amorphous Si82W18 oxide by ML-r²SCAN+rVV10 (remark: a learned potential made the glass) -> density 3.02 g/cm³
melt-quenched amorphous Al12Cr5Cu79W4 by ML-r²SCAN (remark: a learned potential made the glass) -> density 8.49 g/cm³
glassy Ga15Ge3Se82 by ML-r²SCAN+rVV10 (remark: a learned potential made the glass) -> density 4.39 g/cm³
glassy Ti0.68Bi0.2La0.12O1.84 by ML-r²SCAN+rVV10 (remark: a learned potential made the glass) -> density 5.49 g/cm³
glassy Zr0.39Hf0.37La0.24OxNy (N/(N+O) = 0.5) by ML-r²SCAN+rVV10 (remark: a learned potential made the glass) -> density 7.24 g/cm³
glassy Hf0.3Zr0.29Sn0.21Mg0.2O1.8 by ML-r²SCAN+rVV10 (remark: a learned potential made the glass) -> density 6.67 g/cm³
amorphous Si64Al29Ca7 oxide by ML-r²SCAN+rVV10 (remark: a learned potential made the glass) -> density 2.45 g/cm³
glassy Ge43Sb14Te43 by ML-r²SCAN+rVV10 (remark: a learned potential made the glass) -> density 5.60 g/cm³